These calculated values have been blurred a little, so none is exact

Within approximate HSE06, Ga on In's site next to a vacancy of O in bixbyite In2O3 is found to have a neutral binding energy of 0.16 eV. Interstitial Na carrying total charge +1 in HfO2 (polar orthorhombic) was studied in approximate HSE06 (remark: 2 of the search's elastic bands or relaxations gave no result, which could hide a lower path), where its energy barrier for diffusion (excluding formation) (along [0 0 1]) equals 1.95 eV. Within approximate HSE06, a missing La atom beside F replacing an O atom in hexagonal La2O3 (remark: F_O–v_La can rearrange into a lower defect) is found to have a binding energy (positive if they attract) (F_O(+1) + v_La(-3) → F_O–v_La(-2)) of 1.3 eV. Within approximate HSE06, Ga on Ge's site next to interstitial F in diamond-cubic Ge is found to have a binding energy (positive if they attract) (Ga_Ge(-1) + F_i(+1) → Ga_Ge–F_i(0)) of 1 eV.